## BaGdVO<sub>5</sub> [P-1, triclinic]
ML-r²SCAN results
h⁺ polaron binding energy: 327 meV

## HgO [Pnma, orthorhombic]
ML-r2SCAN+rVV10 and r2SCAN results
h⁺ polaron binding energy: 74 meV

## LaNbO4 [C2/c]
ML-r²SCAN results
h⁺ polaron binding energy: 279 meV

## Sc<sub>7</sub>V<sub>8</sub>MoO<sub>32</sub> [C2, monoclinic]
ML-r²SCAN results
h⁺ polaron binding energy: 276 meV

## HgAs<sub>2</sub> [P4<sub>3</sub>2<sub>1</sub>2, tetragonal]
ML-r²SCAN results
h⁺ polaron binding energy: 3.0 meV

## Zn3MoSe3F3 [R3]
ML-r²SCAN results
h⁺ polaron binding energy: 90 meV

## BiLaO<sub>3</sub> [Pnma, orthorhombic]
ML-r²SCAN results
h⁺ polaron binding energy: 185 meV

## Ca<sub>2</sub>MoO<sub>5</sub> [C2, monoclinic]
ML-r²SCAN results
h⁺ polaron binding energy: 335 meV

## Be<sub>3</sub>Mo<sub>2</sub>O<sub>9</sub> [P2<sub>1</sub>/m, monoclinic]
ML-r²SCAN results
h⁺ polaron binding energy: 358 meV

## Mg<sub>2</sub>ScZn<sub>4</sub>AgTe<sub>8</sub> [Cm, monoclinic]
ML-r2SCAN+rVV10 and r2SCAN results
h⁺ polaron binding energy: 22.6 meV

## Ca<sub>7</sub>Al<sub>4</sub>Si<sub>17</sub>O<sub>47</sub> [P2<sub>1</sub>/c, monoclinic]
ML-r²SCAN results
h⁺ polaron binding energy: 493 meV

## BaSr<sub>2</sub>CaS<sub>4</sub> [P2/m, monoclinic]
ML-r2SCAN+rVV10 and r2SCAN results
h⁺ polaron binding energy: 91 meV

## ZnGaAlS<sub>4</sub> [I-4, tetragonal]
ML-r2SCAN+rVV10 and r2SCAN results
h⁺ polaron binding energy: 66 meV

## CdYCuSe<sub>2</sub>S [Cmcm, orthorhombic]
ML-r2SCAN+rVV10 and r2SCAN results
h⁺ polaron binding energy: 36 meV

## BaTeS<sub>2</sub>O<sub>8</sub> [C2/m, monoclinic]
ML-r²SCAN results
h⁺ polaron binding energy: 338 meV

## YInV<sub>2</sub>O<sub>8</sub> [I-4m2, tetragonal]
ML-r²SCAN results
h⁺ polaron binding energy: 322 meV

## ZnInAsSe [R3m]
ML-r2SCAN+rVV10 and r2SCAN results
h⁺ polaron binding energy: 12.2 meV

## Mg2Si2AsP3 [C2]
ML-r²SCAN results
h⁺ polaron binding energy: 15.9 meV

## CuSi<sub>4</sub>ONH<sub>7</sub>Cl [C2/m, monoclinic]
ML-r2SCAN+rVV10 and r2SCAN results
h⁺ polaron binding energy: 105 meV

## Nd<sub>2</sub>Cu<sub>2</sub>O<sub>2</sub>SeS [P4mm, tetragonal]
ML-r²SCAN results
h⁺ polaron binding energy: 74 meV

## CuZn<sub>2</sub>WO<sub>6</sub> [P2<sub>1</sub>/c, monoclinic]
ML-r²SCAN results
h⁺ polaron binding energy: 223 meV

## CaBiVO<sub>5</sub> [P-1, triclinic]
ML-r²SCAN results
h⁺ polaron binding energy: 244 meV

## Mg2GeZnS4 [I-42m, #121]
ML-r²SCAN results
h⁺ polaron binding energy: 73 meV

## Na2Si5Se3S8 [Cmcm]
ML-r²SCAN results
h⁺ polaron binding energy: 88 meV